# Approximate values from a learned model (not first-principles results)

ML-r2SCAN shifted to the HSE06 gap predicts that GaFe2P3O12 [P-1, #2] has a νd of 24.2.
ML-r2SCAN+U shifted to the HSE06 gap predicts that RbCrSbO4F [Pna2_1, #33] has a νd of 38.5.
ML-r2SCAN+U shifted to the HSE06 gap gives CoVO4 [Pnma] a νd of 12.3.
ML-r2SCAN+rVV10 shifted to the HSE06 gap predicts that AgTlRbBr3 [P2_1/c, #14] has a νd of 17.8.
ML-r2SCAN shifted to the HSE06 gap predicts that H2Sb4O11 [C2/m, #12] has a νd of 34.8.
ML-r2SCAN shifted to the HSE06 gap gives WMoHo2Br2O8 [P-1, #2] a νd of 18.8.
ML-r2SCAN shifted to the HSE06 gap gives Zn7MgSe8 [P-1, #2] a νd of 12.1.
ML-r2SCAN shifted to the HSE06 gap predicts that CuZn2F6 [I4/mmm, #139] has a νd of 65.
ML-r2SCAN shifted to the HSE06 gap predicts that MgSiN2 [Cmce, #64] has a νd of 43.2.
ML-r2SCAN+rVV10 shifted to the HSE06 gap gives C13H19N3O2 [C222, #21] a νd of 35.5.
ML-r2SCAN shifted to the HSE06 gap predicts that Sr7Te4As2O22 [P4_2/nmc, #137] has a νd of 22.8.
ML-r2SCAN shifted to the HSE06 gap predicts that RbLi6Ga2O6F [Pnma, #62] has a νd of 49.8.
ML-r2SCAN+rVV10 shifted to the HSE06 gap predicts that C2H12Cl4HgN2O [P2_1/m, #11] has a νd of 31.9.
ML-r2SCAN+U shifted to the HSE06 gap gives MoPaCeO6 [C2/c, #15] a νd of 8.9.
ML-r2SCAN+rVV10 shifted to the HSE06 gap gives Sn15H14BrNO4 [Cmmm, #65] a νd of 6.6.
ML-r2SCAN shifted to the HSE06 gap gives Cu2CaO3 [Pmmn] a νd of 8.6.
ML-r2SCAN+rVV10 shifted to the HSE06 gap gives FrK3RbH6 [I4/mmm] a νd of 11.6.
ML-r2SCAN+rVV10 shifted to the HSE06 gap gives NbTeCl3OF4 [Cm] a νd of 22.5.
ML-r2SCAN+rVV10 shifted to the HSE06 gap predicts that EuICl [Pnma, #62] has a νd of 23.5.
ML-r2SCAN+rVV10 shifted to the HSE06 gap gives La5H8C5O4F6 [C222_1, #20] a νd of 17.8.
ML-r2SCAN shifted to the HSE06 gap predicts that Ra2PO2N2H [Pnma, #62] has a νd of 38.0.
ML-r2SCAN+U shifted to the HSE06 gap gives CrInF6 [R-3, #148] a νd of 64.
ML-r2SCAN shifted to the HSE06 gap gives YZr5Ge5O24P [C222, #21] a νd of 46.1.
ML-r2SCAN shifted to the HSE06 gap gives Zn3Zr3La2Se3O21 [P-1, #2] a νd of 41.0.